Surrogate-model predictions

Crystal, Space group, System, Functional, Remark, Result
fluorite CaF2, -, one Co atom in an interstitial position in the first coordination shell of Ga occupying one Ca site, ML-HSE06, shallow levels aren't counted, E(+3/+2) − E_VBM 3.31 eV
C, Fd-3m, Be substituting for C paired with substitutional In on the C sublattice, estimated HSE06, -, binding energy for E_F pinned at the conduction band's bottom -1.88 eV
CuAu-type InGaAs2, -, "Cu at a Ga site beside a C_As substitution, an ordered alloy", estimated HSE06, -, binding energy (positive if they attract) (Fermi level at the conduction band's bottom) -0.78 eV
CdTe, F-43m, "P interstitial with charge +1, zinc-blende", estimated r2SCAN, -, migration barrier 0.58 eV
cubic Sc2O3, Ia-3, tellurium at an oxygen site beside sodium substituting for scandium, ML-estimated HSE06, shallow levels aren't counted, "+4/+2 level, VBM-referenced 0.64 eV"
rutile GeO2, -, B on Ge's site next to Ca on Ge's site, ML-predicted HSE06, shallow levels aren't counted, distance of the -2/-3 level below the conduction band 1.59 eV
zinc-blende GaAs, F-43m, Be in place of one Ga atom next to a Cu atom at an interstitial site, surrogate HSE06, -, fixed-charge binding energy (q = 0) 0.53 eV
alpha-quartz SiO2, P3221, extra Na atom between lattice sites adjacent to the Cu_i defect, surrogate HSE06, -, binding energy (positive if they attract) (Cu_i(-1) + Na_i(-1) → Cu_i–Na_i(-2)) -0.01 eV
α-Al2O3, -, Li substituting for Al directly beside the Ca_Al substitutional defect, ML-HSE06, shallow levels aren't counted, +1/0 level relative to the VBM 0.72 eV
wurtzite ZnO, -, barium in place of one zinc atom paired with gallium substituting for zinc, estimated HSE06, -, binding energy (positive if they attract) (Ba_Zn(0) + Ga_Zn(+1) → Ba_Zn–Ga_Zn(+1)) 0.09 eV
baddeleyite-type HfO2, -, 1NN complex of the Si-on-O substitution with Cu at a site normally held by Hf, ML-HSE06, shallow levels aren't counted, thermodynamic +1/0 level above the valence band 3.28 eV
Si2N2O, Cmc21, "S migration by the vacancy mechanism, orthorhombic, on N's site, paired with a vacancy of N, charge 0", ML-predicted HSE06, -, long-range migration barrier 5.06 eV